# Predictions of a model fitted to DFT (not simulated directly)

Compound  Symmetry  System  Functional  Remark  Result
K₂RbCaF₆  C2  -  ML-DFT (r2SCAN)  -  phonon free energy at 600 K -161 meV per atom
YScAl₂Ag₅  P4/m  -  ML-DFT (r2SCAN)  -  electrical resistivity times electron mean free path (ρ·λ) for transport along the best axis 13.9 ×10⁻¹⁶ Ω m²
Ba(BrO₃)₂·H₂O  C2/c  -  ML-DFT (r2SCAN)  -  stiffness coefficient c33 49 GPa
Ba₂Ta₂P₆F₃₅  P2₁/m  -  ML-r2SCAN + spin-orbit coupling  -  coefficient α of the SOC-induced valence-band spin splitting 0.0000 eV Å
Th₅Si₄  C2/m  -  ML-DFT (r2SCAN)  -  solar energy absorption of an opaque layer 39.6 %
LaErPt₄  F4̄3m  -  ML-DFT (r2SCAN)  -  speed of sound (longitudinal) 4.04 km s⁻¹
Ra₂V₄Sn₃Mo₂O₂₄  P3̄  at 300 K  ML-DFT (r2SCAN)  -  upper cut-off frequency enclosing 50% of the integrated spectral thermal conductivity κ(ω) 46.1 cm^-1
BaRhZn₂  Pnma  -  ML-DFT (r2SCAN)  -  width of the hyperbolic region 0.000 eV
LiMg₂AlS₄  P2₁  -  ML-DFT (r2SCAN)  -  electron effective mass for density of states calculations 0.34 m₀
BaAuZn₂  R3̄m  -  ML-DFT (r2SCAN)  -  electrical resistivity times electron mean free path (ρ·λ) for transport along the best axis 11.5 ×10⁻¹⁶ Ω m²
La2FeSN  P4/mmm  -  ML-DFT (r2SCAN)  -  magnetization M 0.000 μB/atom
N₂AgPtP₂  P4/mmm  -  ML-DFT (r2SCAN)  -  stiffness coefficient c13 60 GPa
Sr₂CaPd₄Al₃  P4̄m2  -  ML-DFT (r2SCAN)  -  lowest free-carrier plasma energy 3.32 eV
RbAuF₄  C2/c  -  ML-r2SCAN + spin-orbit coupling  -  linear spin-splitting coefficient of the conduction band 0.0000 eV Å
LuMg₂NiO₅  P2₁/c  -  ML-r2SCAN+U  -  phonon free energy at 600 K -33 meV per atom
Ba2P2Se6  P21/c  Br on Se's site, in the growth that favours it most  ML-r2SCAN+rVV10 with HSE06 band edges  further charges may be stable  defect formation energy at the valence band maximum (q = -1) 2.96 eV